cubic Al₄As₃P in No. 215, T/K = 300 / ML-DFT (r2SCAN) / κ_lat without phonon-isotope scattering 65 W/(m K)
rhombohedral ZnB₃As₃Se in No. 160 / ML-r²SCAN+rVV10 / average lattice thermal conductivity κ_L at room temperature without isotope scattering (Boltzmann transport equation, r2SCAN) 40 W/(m K)
FrZn2AcS4 in Pmn21, temperature: 300 / ML-DFT (r2SCAN) / average lattice thermal conductivity κ_L at room temperature without isotope scattering (Boltzmann transport equation, r2SCAN) 1.20 W/(m K)
triclinic Rb₂Na₁₀Zn₃CdP₁₂ in No. 1, T/K = 300 / ML-r²SCAN+rVV10 / κ_lat without phonon-isotope scattering 0.85 W/(m K)
tetragonal Al₂AsSb in No. 122, T/K = 300 / ML-DFT (r2SCAN) / κ_lat without phonon-isotope scattering 41 W/(m K)
tetragonal SmVS₄ in No. 141, T/K = 300 / ML-DFT (r2SCAN) / κ_lat without phonon-isotope scattering 4.0 W/(m K)
tetragonal MnHfGeO₆ in No. 102, T/K = 300 / ML-r²SCAN+U / κ_lat without phonon-isotope scattering 13.2 W/(m K)
orthorhombic NaGaGeO₄ in No. 74 / ML-DFT (r2SCAN) / average lattice thermal conductivity κ_L at room temperature without isotope scattering (Boltzmann transport equation, r2SCAN) 10.8 W/(m K)
orthorhombic La₂FeCrO₆ in No. 41, T/K = 300 / ML-r²SCAN+U / κ_lat without phonon-isotope scattering 4.6 W/(m K)
orthorhombic Rb₂TiO₂S in No. 63, temperature: 300 / ML-r²SCAN+rVV10 / average lattice thermal conductivity κ_L at room temperature without isotope scattering (Boltzmann transport equation, r2SCAN) 2.34 W/(m K)
tetragonal TbBi₂O₄Cl in No. 123, T/K = 300 / ML-DFT (r2SCAN) / κ_lat without phonon-isotope scattering 6.8 W/(m K)
Ba3Y2Sc4In2Si4Te13 in Cm, at 300 K / ML-DFT (r2SCAN) / κ_lat without phonon-isotope scattering 0.67 W/(m K)